A fitted model's guesses for possibly hypothetical materials.

Compound  Symmetry  Method  Electron band mass [m0]
RbInSb4  C2  ML-r2SCAN+rVV10  0.29
Al4O5Cl2  P21  ML-r²SCAN  0.46
PbMn$_{2}$O$_{6}$  P$\bar{3}$1m, trigonal  ML-r2SCAN+U  0.55
Be$_{2}$Ge$_{3}$CN$_{4}$  F222, orthorhombic  ML-r²SCAN  0.41
RbBeBr$_{3}$  C2/m, monoclinic  ML-r2SCAN+rVV10  0.35
InHfRuO$_{6}$  P4$_{2}$nm, tetragonal  ML-r²SCAN  2.69
Cs2HgCd2Te3S  C2  ML-r²SCAN  0.268
AgSnCl$_{5}$  C2/c, monoclinic  ML-r2SCAN+rVV10  0.59
Sr$_{2}$Y$_{2}$Cu$_{2}$O$_{7}$  Ima2, orthorhombic  ML-r²SCAN  1.18
(NH$_{4}$)$_{2}$ZrO$_{3}$F·H$_{2}$O  P2$_{1}$/c, monoclinic  ML-r2SCAN+rVV10  12.4
MgZnSe2  R3m  ML-r2SCAN+rVV10  0.169
Bi(ScF4)3  P63/m  ML-r²SCAN  5.6
MgGaAlTe$_{3}$Se  P1, triclinic  ML-r2SCAN+rVV10  0.43
HfNb$_{2}$TlCuS$_{8}$  R32, rhombohedral  ML-r²SCAN  1.34
Li12H32Au2Cl8N2O6  P-1  ML-r2SCAN+rVV10  1.00
Cs$_{2}$Na$_{3}$TlO$_{4}$  P2$_{1}$/c, monoclinic  ML-r²SCAN  0.44